# Machine-learning estimates for real and hypothetical materials

HfGe on 3C-SiC(001) by ML-r2SCAN with HSE06 band edges (remark: this method failed a lab check) -> electron barrier 0.4 eV
AgZn6Al (space group P4/mmm) by ML-r2SCAN -> bulk modulus 91 GPa
monoclinic Y$_{16}$O$_{16}$F$_{15}$ (space group Pm) by ML-r2SCAN -> electron effective mass 1.6 electron masses
triclinic O$_{20}$H$_{22}$N$_{8}$Pd (space group P$\bar{1}$) by ML-r2SCAN+rVV10 -> predicted band gap 2.5 eV